Calculated results with some random noise added

{"compound": "α-quartz SiO2", "space_group": "P3221, No. 154", "system": "Ge(Si)-C(Si) pair", "method": "approximate HSE06", "remark": "the host may rearrange around C_Si–Ge_Si(-2)", "trap depth E_c − E_t (0/2-) [eV]": 1.11}
{"compound": "zincblende GaAs", "system": "V(As)-Cu(Ga) pair", "method": "approximate HSE06", "remark": "v_As can rearrange into a lower defect", "association energy ((Cu(Ga)-V(As))^+ formed from Cu(Ga)^0 + V(As)^+, energy cost of separating the pair) [eV]": 1.64}
{"compound": "wurtzite ZnO", "space_group": "P63mc", "system": "N on O's site next to S on O's site", "method": "approximate HSE06", "remark": "N_O–S_O can rearrange into a lower defect", "trap level E_t − E_v (0/-) [eV]": 1.74}
{"compound": "rutile SnO2", "space_group": "P42/mnm", "system": "Ta on Sn's site next to a vacancy of Sn", "method": "approximate HSE06", "remark": "Ta_Sn–v_Sn can rearrange into a lower defect", "trap level E_t − E_v (2-/3-) [eV]": 1.83}